# Values estimated by a neural network

Calculations on Cu vacancy migration in triclinic Cu₃AgP₈ in P1, #1 (ion charge: 3, path: the easiest) with ML-r²SCAN on a learned potential's paths yield an Em of 0.97 eV.